Rough figures, taken from calculations and perturbed at random.

Method: approximate HSE06 hybrid DFT; property: binding energy (positive if they attract) (Fermi level at mid-gap); structure: a V$_{\mathrm{O}}$-Y$_{\mathrm{La}}$ pair in hexagonal La$_2$O$_3$ (P$\bar{3}$m1, trigonal); value: 0.58 eV.
Next is a Li$_{\mathrm{Ga}}$-Ca$_{\mathrm{Ga}}$ pair in wurtzite GaN, where approximate HSE06 hybrid DFT puts the binding energy (positive if they attract) (Ca_Ga(-1) + Li_Ga(-1) → Ca_Ga–Li_Ga(-2)) at about 0.2 eV.
The binding energy (positive if they attract) (Mg_Si(0) + O_i(+1) → Mg_Si–O_i(+1)) for Mg on Si's site next to interstitial O in beta-Si3N4 (P63/m) (remark: Mg_Si–O_i(+1) can rearrange into a lower defect; Mg_Si–O_i can rearrange into a lower defect), according to approximate r2SCAN meta-GGA, is 1.78 eV.
The table lists the approximate HSE06 hybrid DFT binding energy (positive if they attract) (Fermi level at mid-gap) for B on Mg's site next to N on O's site in MgO (Fm-3m) as about 2.33 eV.
The binding energy (positive if they attract) (Fermi level at the conduction band's bottom) obtained with approximate HSE06 hybrid DFT for a Si$_{\mathrm{Ga}}$-Mg$_{\mathrm{Ga}}$ pair in zinc blende GaP (F$\bar{4}$3m, cubic) is 0.35 eV.
Within approximate HSE06 hybrid DFT, the binding energy (positive if they attract) (Ta_Sn(+1) + v_Sn(0) + h⁺ → Ta_Sn–v_Sn(+2)) for Ta on Sn's site next to a vacancy of Sn in rutile SnO2 (P42/mnm) (remark: Ta_Sn–v_Sn(+2) can rearrange into a lower defect; the host may rearrange around Ta_Sn–v_Sn(+2); a lower state of Ta_Sn–v_Sn(+2) may be missing; Ta_Sn–v_Sn can rearrange into a lower defect; v_Sn(0) can rearrange into a lower defect; the host may rearrange around v_Sn(0); v_Sn can rearrange into a lower defect) comes to about 2.80 eV.
For the binding energy (positive if they attract) (Ga_Mg(-1) + Na_Mg(-1) → Ga_Mg–Na_Mg(-2)) for a Na$_{\mathrm{Mg}}$-Ga$_{\mathrm{Mg}}$ pair in B1 MgO, the approximate HSE06 hybrid DFT value is about -0.29 eV.
The short answer is that the approximate HSE06 hybrid DFT binding energy (positive if they attract) (Fermi level at the valence band's top) for a Ga$_{\mathrm{Al}}$-Cl$_{\mathrm{O}}$ pair in alpha-Al$_2$O$_3$ is about 0.0 eV.
System: a H$_{\mathrm{i}}$-Ga$_{\mathrm{As}}$ pair in ZB GaAs; functional: approximate HSE06 hybrid DFT; binding energy (positive if they attract) (Fermi level at the valence band's top): about 0.7 eV.
Checked the approximate HSE06 hybrid DFT binding energy (positive if they attract) (Ge_Zr(0) + Ti_Zr(0) → Ge_Zr–Ti_Zr(0)) for a Ti$_{\mathrm{Zr}}$-Ge$_{\mathrm{Zr}}$ pair in monoclinic ZrO$_2$ and got about -0.02 eV.
The approximate HSE06 hybrid DFT prediction for the binding energy (positive if they attract) (Fermi level at mid-gap) of a H$_{\mathrm{i}}$-Si$_{\mathrm{B}}$ pair in h-BN (P6$_3$/mmc, hexagonal) is 2.13 eV.
Entry for a H$_{\mathrm{i}}$-C$_{\mathrm{As}}$ pair in cubic GaAs: approximate r2SCAN meta-GGA binding energy (positive if they attract) (C_As(-1) + H_i(+1) → C_As–H_i(0)) = 1.31 eV.
Estimated binding energy (positive if they attract) (Fermi level at the conduction band's bottom) for an Y$_{\mathrm{Hf}}$-Ti$_{\mathrm{Hf}}$ pair in zircon-type HfSiO$_4$ (approximate HSE06 hybrid DFT): -0.87 eV.
Checked the approximate HSE06 hybrid DFT binding energy (positive if they attract) (Fermi level at the conduction band's bottom) for Cl on O's site next to Ge on Zr's site in monoclinic ZrO2 (P21/c) and got about 0.13 eV.
Applied to a V$_{\mathrm{Te}}$-Na$_{\mathrm{Cd}}$ pair in zinc blende CdTe (F$\bar{4}$3m, cubic), approximate HSE06 hybrid DFT gives the binding energy (positive if they attract) (Na_Cd(-1) + v_Te(0) → Na_Cd–v_Te(-1)) as about 0.45 eV.
The predicted binding energy (positive if they attract) (B_Si(-1) + Cu_i(+1) → B_Si–Cu_i(0)) for B on Si's site next to interstitial Cu in alpha-quartz SiO2 (P3221), using approximate r2SCAN meta-GGA, is about 1.5 eV.
